AlP/In0.25Al0.75As0.75Sb0.25 heterojunction, strained to In0.375Al0.625As (001) by ML-HSE06 + SOC (remark: this method failed a lab check) → ΔEv (AlP relative to In0.25Al0.75As0.75Sb0.25) -0.67 eV
In3Al2N5 in Pna21 by ML-HSE06 hybrid DFT → ε(0) 10.5